Surrogate-model predictions (not calculations):

Formula & Space group & Case & Method & Result \\
\hline
SnWMo$_2$ & #225 & - & ML-DFT-r2SCAN & lowest volume plasmon energy E$_p$ 20.2 eV \\
La$_4$Te$_2$Ir$_3$Ru & #146 & - & ML-r2SCAN+rVV10 & elastic tensor component C$_{13}$ 66 GPa \\
chlorosodalite (Na$_4$Al$_3$Si$_3$O$_{12}$Cl) & - & temperature: 300 K & ML-DFT-r2SCAN & polycrystalline lattice thermal conductivity (100 nm grain size) 2.61 W/(m·K) \\
Rb$_2$ZrBr$_4$Cl$_2$ & #12 & - & ML-r2SCAN+rVV10 & splitting between the lowest and second-lowest conduction bands 0.15 eV \\
Hf$_3$In$_2$Te$_2$ & #12 & - & ML-r2SCAN+rVV10 & R(550 nm) 46.5 % \\
LiMgAlP2 & I-4 & - & ML-r2SCAN with spin–orbit coupling & CB spin-splitting coefficient α 0.0405 eV Å \\
Eu$_4$Pd$_3$Ag & #123 & - & ML-DFT-r2SCAN & absorptance averaged over the solar spectrum in the opaque limit 45.6 % \\
TiRhAu & #62 & - & ML-DFT-r2SCAN & A$_U$ 1.65 \\